Estimates, from a fitted model

Columns: ML-estimated band gap energy [eV]; ML-estimated static dielectric constant ε_s; ML-estimated dielectric constant ε_∞
AlAs0.91Sb0.09, 1.95 10.6 8.4
RbInGe3O8, 4.37 8.2 2.91
KBaSF, 4.28 9.3 3.12
hexagonal TbH3, 2.50 16.6 7.0
Ba6GaAs5O20, 4.72 10.6 3.06
bismuth iron sulfide (BiFeS3) [C2/c], 0.61 30.8 11.3
potassium calcium lead chloride (K2CaPbCl6), 4.20 11.3 3.05
TlHoSe1.85Au0.15, 1.42 27.1 8.1
cobalt magnesium oxide (Co0.9Mg0.1O), 2.97 15.0 5.1
Nd(OH)I, 4.25 11.3 4.76
In3BN4, 1.65 13.2 6.1
nickel niobium oxide (Ni0.9Nb0.1O), 3.26 12.8 5.2
SrZr0.33Ti0.67O3 [Pm-3m], 3.30 171 4.94
cesium rubidium indium sulfide (Cs0.96Rb0.04InS2), 3.42 8.9 4.04
NiPdSe2O6 [Cmc2_1], 2.51 7.3 4.23
CuInSe1.9Te0.1, 0.98 12.2 8.1
Sn2SbS2Br3, 1.92 32.9 7.3
Fe0.02Ge0.98Se, 1.12 23.2 14.4
lithium palladium iodide (Li2PdI6), 1.07 9.4 6.3
lithium tungsten nitride (Li6WN4) [P4_2/nmc], 3.15 11.5 4.68
Cs6SeI4, 3.92 6.5 3.16
K3Sb2Cl9 [Pnma], 2.90 13.1 3.42
sodium yttrium niobium chloride (Na1.2Y0.21Nb0.79Cl6), 2.92 6.5 3.22
MgMnCr4S8, 1.54 10.6 7.5
zirconium titanium oxide (Zr1.7Ti0.3O4), 4.00 30.6 4.95
MnAs0.06P0.94Se3, 2.31 10.0 7.5
Ba2ZnSbP, 0.91 19.0 9.4
thallium iron nickel oxide (TlFeNi2O5), 1.49 15.8 6.1
In0.1TePb0.9, 0.35 305 28.9
sodium arsenide (Na3As11) [Pbcn], 1.46 14.6 9.1
RbKZrTe3, 1.16 14.7 6.0
CsSrBr2Cl, 6.68 7.4 2.70